Output of a DFT surrogate for possibly hypothetical materials (not simulated directly).

* YF3 in Pnma, hydrogen at an interstitial site: an ML model of the study of a defect (r2SCAN, against HSE06's band edges) (remark: further charges may be stable) defect formation energy E_f (E_F at midgap, most favorable chemical potentials) 1.82 eV
* W2Si3As3SeS3 in R3, strontium dopant on a tungsten site, in the growth that favours it most: ML-r2SCAN with HSE06 band edges (remark: further charges may be stable) defect formation energy at mid-gap 4.53 eV